{"compound": "Zr3CuSF18", "space_group": "C2/m", "method": "ML-r2SCAN+U+rVV10", "μ_0M_s [T]": 0.028}
{"compound": "CrNi2Mg2", "space_group": "Pmma", "method": "ML-r2SCAN meta-GGA", "μ_0M_s [T]": 0.004}